compound	symmetry	functional	remark	estimated band gap [eV]
RhTlNa2O4	C2	ML-HSE06	-	1.90
NbAlO3	R-3	ML-HSE06	-	1.29
Pb3SnTi3Sr6O20	Pbam	ML-DD-r²SCANH with spin-orbit coupling	-	3.28
Sr4Si3As5Se	P2	ML-HSE06	-	1.47
BaAcSe2F	P4/nmm	ML-HSE06	-	1.75
GaCu4Pd	P-3m1	ML-HSE06	-	0.00
Ni2LaSr3O8	Amm2	ML-HSE06	-	0.00
La2Sn2MoO7	P3m1	ML-HSE06	-	1.60
Tl2Pb4Sn3S8	P-1	ML-HSE06	-	1.20
Sb4O5Se	Cm	ML-HSE06	-	2.40
Al2RbFrTe4	I-4	an ML model of an optimally tuned hybrid with spin-orbit coupling	-	3.42
KRb2CsI4	P2/m	ML-HSE06	-	4.87
In2SrAs2	R-3m	ML-HSE06	-	0.33
TmYTe	Pmma	ML-HSE06	4f levels left out	0.00
InCuCs4Ge2S8	C2	ML-HSEsol	-	3.13
CsRb2VSe3S	Cmc21	ML-G0W0 with spin-orbit coupling	-	2.93
Mo4ThRb4O16	C2/c	ML-DD-RSH-CAM with spin-orbit coupling	-	7.47
Zr2ZnF11	Pc	ML-HSE06	-	2.23
InP2	P21/c	ML-GW (G₀W₀@r²SCAN)	-	1.19
N9H10Se2	P2_1	ML-HSE06	-	3.21
Si9BiBO20	Cm	ML-GW (G₀W₀@r²SCAN)	-	6.72
S24H18N10O10	P-1	ML-HSE06	-	3.36
IrRh8S8	Fm-3m	ML-HSE06	-	0.00
Ag16Zn7SnSi8Se24S8	Cm	ML-HSEsol	-	1.51
Sn15Al3NaK2	P1	ML-HSE06	-	0.80
In24Ga7CoN32	Cm	ML-HSE06	-	0.83
SrTe3O9	P2_1/m	ML-HSE06	-	3.30
CuMg2BS4	I-4	ML-HSE06	-	3.33
Zn2Pb3O8	C2/m	ML-HSE06	-	1.37
Sn3Sr9Cl16	C2/m	ML-HSE06	-	1.22
FeLaMnTiO6	P1	ML-HSE06	-	2.29
MnCoYO5	Pbam	ML-HSE06	-	2.86